Estimates, from a fitted model

# ML-estimated band gap energy [electron volts]; ML-estimated incompressibility [GPa]; ML-estimated Debye temperature [K]; ML-estimated H_V [GPa]
GdBiTa2O8 is 3.7, 147, 377, 6.2
tetragonal NaCa0.15Mg0.85Sb (space group P4/nmm) is 1.0, 30.2, 260, 2.11
CoRhPb3O6 is 1.3, 89, 224, 3.92
Sr2RhNb0.75Ta0.25O6 is 2.0, 168, 435, 10.6
Zr2ZnN2O2 is 2.8, 186, 521, 12.5
C24H16Te0.25S2.75 is 2.3, 10.0, 233, 1.82
Na6HgS4 is 2.7, 30.6, 259, 1.09
KLi2Sb is 1.5, 21.3, 271, 1.66
Cd3As0.9P1.1 is 0.24, 61, 207, 1.82
Ba2NiH8O7 is 4.0, 36.3, 329, 2.00
Cu2ZnSnSeS3 is 1.4, 68, 289, 2.98
Al0.7Y0.3N is 4.1, 158, 655, 15.9
Na2CdSi2Sn3Se12 is 2.1, 25.5, 181, 1.83
Y2Te4O11 is 3.7, 60, 304, 4.22
tetragonal Tb0.54Yb0.46VO4 (space group I4_1/amd) is 3.5, 136, 414, 7.5
Ag2SrGeO4 is 2.1, 84, 252, 3.72